Properties predicted by machine learning.

Calculations on Ga2O3(11−20) (corundum type) with a Ce(001) overlayer with ML-r²SCAN+rVV10 (remark: this method failed a lab check) yield an interface separation energy of 2.92 J/m2. With ML-r²SCAN+rVV10, we obtain for δ-MoN-structured MoN(10−11) with a K(110) overlayer (remark: this method failed a lab check) an interface separation energy of 1.08 J/m2.